Compound, Space group, Functional, E_form [eV per atom]
Ti2GdTlO6, "Pmc2_1, #26", ML-DFT-r2SCAN, -3.06
GdY4Sc3Se9S3, P-1, ML-DFT-r2SCAN, -2.15